compound & space group & case & functional & remark & result \\
\hline
Zr2Te2Se & P-3m1 & - & ML-r2SCAN+rVV10 & - & energy of formation -1.21 eV per atom \\
nickel niobium oxide (Ni2Nb8O15) & C2/c & - & ML-r2SCANh & - & energy of formation -2.47 eV per atom \\
C10H16N2O7 & Pm & - & ML-r2SCANh & - & static permittivity 4.06 \\
lanthanum tungsten carbide (La17W3C34) & P1 & - & ML-r2SCAN+U & without LO-TO splitting & top optical phonon 1801 cm⁻¹ \\
Ge4Mg4Sb9Zn3 & I4mm & - & ML-DFT-r2SCAN & - & bulk modulus 45.9 GPa \\
Cu3Au(111) on ZrO2(001) (tetragonal zirconia structure) & - & - & ML-r2SCAN+rVV10 & this method failed a lab check & work of separation 0.81 J/m² \\
Os(0001) coating on rock salt-type LiCl(001) & - & - & ML-r2SCAN+rVV10 with HSE06 band edges & - & electron barrier 4.29 eV \\
LuC glass (atomic ratio Lu:C = 45:55, ρ = 2.154 g/cm³) & - & - & ML-r2SCAN+rVV10 & a learned potential made the glass & formation energy -0.30 eV/atom \\
As4Ge3SnSr2 & I-4m2 & - & ML-r2SCAN+rVV10 & - & shear modulus 21.3 GPa \\
YIr4Sc & Cmmm & - & ML-DFT-r2SCAN & - & bulk modulus 211 GPa \\
a-ZrO2 with a ScOs overlayer & - & - & ML-DFT-r2SCAN & a learned potential made the glass; this method failed a lab check & effective work function 3.65 eV \\
BaGe2N5Nb & P21/c & - & ML-DFT-r2SCAN & without LO-TO splitting & top optical phonon 941 cm⁻¹ \\
Br2ClHgK & P21/m & - & ML-r2SCAN+rVV10 & without LO-TO splitting & top optical phonon 270 cm⁻¹ \\
junction between InxGa1−xAs (x = 0.1875) and AlxGa1−xAs (x = 0.1875) on a (001) AlAs substrate & - & - & ML-HSE06 with spin–orbit coupling & this method failed a lab check & hole barrier from the first layer into the second 0.18 eV \\
bcc titanium & - & isolated Mn solute atom & ML-DFT-r2SCAN & - & heat of solution from its element -0.11 eV \\
Cu6TiO8 & P-1 & (011) surface & ML-DFT-r2SCAN & - & ionization potential 5.65 eV \\
Ta(110) on LiYF4(112) (scheelite structure) & - & - & ML-r2SCAN+rVV10 & this method failed a lab check & work of separation 0.77 J/m² \\
Ge2MnSe4(100) slab & Pnma & - & ML-r2SCAN+rVV10 & - & ionization potential 5.01 eV \\
ZnTe(110) with a K2O(111) overlayer & - & - & ML-r2SCAN+rVV10 with HSE06 band edges & - & valence offset (film less substrate) 1.19 eV \\
B2HfO6Sr & Ima2 & at a temperature of 300 K & ML-DFT-r2SCAN & - & isotopically pure lattice thermal conductivity 2.64 W/(m K) \\
AgAlP2S6 & Fdd2 & arsenic at the sulfur position & ML-DFT-HSE06 & further charges may be stable & transition level above valence band (+1/0) 0.55 eV \\
bilayer of Ta2AgSe4 & - & - & ML-r2SCAN+rVV10 & this method failed a lab check & work of separation 0.400 J/m² \\
CaCl16H4Pu2Sr & Pnma & - & ML-DFT-HSE06 & - & predicted band gap 2.57 eV \\
amorphous Ti83Zn17 oxide & - & - & ML-r2SCAN+rVV10 & a learned potential made the glass & density 4.16 g/cm³ \\